These calculated values have been blurred a little, so none is exact

| Crystal | System | Theory | Remark | Result |
|---|---|---|---|---|
| α-Al2O3 | Y_Al-O_i pair | approximate HSE06 | Y_Al–O_i(-2) is lower with its parts further apart | fixed-charge binding energy (q = -2) 0.99 eV |
| m-HfO2 | Al on Hf's site next to Mg on Hf's site | approximate HSE06 | the host may rearrange around Al_Hf–Mg_Hf(-1) | -1/-3 level, VBM-referenced 2.14 eV |
| 4H-SiC | interstitial O beside B substituting for C | approximate HSE06 | - | binding energy of the complex formed via B_C(-1) + O_i(0) → B_C–O_i(-1) 0.14 eV |
| β-Ga2O3 | N substituting for O directly beside Ge at a site normally held by Ga | approximate HSE06 | - | binding energy with pair and constituents neutral 2.72 eV |
| hexagonal La2O3 | substitutional Sr on the La site directly beside the H_i defect | approximate HSE06 | the host may rearrange around Sr_La–H_i(+1) | position of the +1/0 level above the VBM 1.1 eV |
| Si-I | Sn on Si's site next to Zn on Si's site | approximate HSE06 | at or just beyond a band edge in HSE06 | transition level for +1/0 relative to the VBM -0.17 eV |
| wurtzite GaN | In_Ga-N_i pair | approximate HSE06 | - | complex binding energy with E_F at mid-gap -0.64 eV |
| α-quartz SiO2 | S_O-K_i complex | approximate HSE06 | the host may rearrange around S_O–K_i(-1); the host may rearrange around K_i(-1) | pair binding energy (S_O(0) + K_i(-1) → S_O–K_i(-1)) 0.71 eV |